# Machine-learning estimates for materials that may not exist (not calculations)

Fm3̄m ScAs(100) deposited on Cmc2₁ Ag₂GeS₃(110); ML-r2SCAN+rVV10; minimum interfacial distance 2.46 Å
P4/nmm ZrSiS(001) on Fd-3m La2Hf2O7(110); ML-r2SCAN+rVV10; minimum interfacial distance 2.43 Å
P4₂/mnm MoO₂(101) deposited on P1̄ In₄Sn₃O₁₂(001); ML-r2SCAN+rVV10; minimum interfacial distance 1.93 Å
R-3m Cs2O(0001) on Fm-3m Co(111); ML-r2SCAN+rVV10; minimum interfacial distance 3.56 Å
P3̄m1 SrZn₂P₂(0001) deposited on P3̄m1 HfS₂(0001); ML-r2SCAN+rVV10; minimum interfacial distance 2.65 Å
Pm3̄m VRh₃(100) deposited on P2/c YTaO₄(001); ML-r2SCAN+rVV10; minimum interfacial distance 1.87 Å
Fm3̄m Yb(100) deposited on I4₁/amd TiO₂(112); ML-r2SCAN+rVV10; minimum interfacial distance 2.19 Å
C2/m ZnV₂O₆(001) deposited on R3̄m RbHoS₂(0001); ML-r2SCAN+rVV10; minimum interfacial distance 2.97 Å
Fm-3m La(111) on Pnma LaLuO3(100), fit 2; ML-r2SCAN+rVV10; minimum interfacial distance 2.35 Å
P21/m Zn3Mo2O9(10-2) on R-3m KLuS2(10-14), fit 3; ML-r2SCAN+rVV10; minimum interfacial distance 2.17 Å
Fd3̄m LaRu₂(110) deposited on F4̄3m TbNiSb(100); ML-r2SCAN+rVV10; minimum interfacial distance 2.41 Å
I4₁/amd WB(001) deposited on Pm3̄m SrMg(100); ML-r2SCAN+rVV10; minimum interfacial distance 2.22 Å
P-421m BaS3(101) on Pnma MoO3(100); ML-r2SCAN+rVV10; minimum interfacial distance 2.73 Å
Pnma SrIn₂O₄(001) deposited on Pm3̄n Mo₃Si(110); ML-r2SCAN+rVV10; minimum interfacial distance 1.93 Å
Fm-3m Al(111) on Pnma Sr3SiO(100); ML-r2SCAN+rVV10; minimum interfacial distance 2.53 Å
Pn3̄m Ag₂O(110) deposited on 6H SiC(0001)B; ML-r2SCAN+rVV10; minimum interfacial distance 1.60 Å
Cmcm DyCl₃(010) deposited on P6₃mc ZnO(101̄0); ML-r2SCAN+rVV10; minimum interfacial distance 2.63 Å
Fm-3m TiC(100) on Cmcm BaZnOS(010); ML-r2SCAN+rVV10; minimum interfacial distance 2.65 Å
I4/mmm Gd₂BiO₂(103) deposited on P6₃/mmc Ti(0001); ML-r2SCAN+rVV10; minimum interfacial distance 2.05 Å
P6222 CrSi2(10-10) on Pm-3m SrTiO3(100); ML-r2SCAN+rVV10; minimum interfacial distance 1.75 Å
P4/mmm MnPt(001) deposited on Fd3̄m Si(111); ML-r2SCAN+rVV10; minimum interfacial distance 2.41 Å
P2₁ Te₂O₅(001) deposited on Fm3̄m Mg₂Sn(111); ML-r2SCAN+rVV10; minimum interfacial distance 1.86 Å
R3̄m RbLaS₂(0001) deposited on Pnma YScO₃(001); ML-r2SCAN+rVV10; minimum interfacial distance 2.93 Å
I4/mmm XeF₂(110) deposited on I4₁/amd YSi₂(103); ML-r2SCAN+rVV10; minimum interfacial distance 1.73 Å